Machine-learning estimates (not simulated directly).

Compound; Symmetry; Functional; m*_DOS,h [m₀]
Ba4CaLu2O8; Cmc21; ML-r2SCAN; 5.2
Fe2S3; Cmcm; ML-r2SCAN+U; 2.34
Ra2MgTb6O12; R-3; ML-r2SCAN; 7.2
RbYF4; P4/nbm; ML-r2SCAN+rVV10; 13.4
Dy2HfO5; Pnma; ML-r2SCAN; 3.73
SrCaMgAsP; Cmc21; ML-r2SCAN+rVV10; 0.81
K2BaNi2TeMo2O15; P63/mmc; ML-r2SCAN+U; 7.9
LaAlAg2Rh2O7; Pnma; ML-r2SCAN; 3.83
RbZnF3; Cmcm; ML-r2SCAN; 9.0
C6H10F6As2Si; P2/c; ML-r2SCAN+rVV10; 6.8
Ac8P3Br8NF4; P-1; ML-r2SCAN+rVV10; 3.9
Be11Zn2PbS13; Pm; ML-r2SCAN; 1.55